Surrogate-model predictions

Calculations on a film of orthorhombic ScGe(111) on orthorhombic Na₃AgO₂(001) with surrogate r²SCAN+rVV10 (remark: this method failed a lab check: work of separation) yield an ideal work of separation (W_sep) of 0.72 J m-2.

Calculations on a film of hexagonal Sm(0001) on α-W(110) with surrogate r²SCAN+rVV10 yield an ideal work of separation (W_sep) of 3.49 J m-2.